ML estimates for possibly hypothetical materials (not calculations):

- monolayer MoSSe (Se side down)/PdBi2 interface: ML-r²SCAN+rVV10 unrelaxed work of adhesion 0.4 J m⁻²